Estimates from a network trained on simulations for materials that may not exist (not first-principles results).

Q: What does ML-DFT-r2SCAN give for Te₁₄Mo₂W₅ (Ama2) (remark: without LO-TO splitting)?
A: The ω_max(Γ) is 277 1/cm.

Q: What does ML-PBEsol with spin–orbit coupling give for tungsten antimonide (W₃Sb) (Pm-3n)?
A: The electron-phonon resistivity at 300 K is 27 μΩ-cm.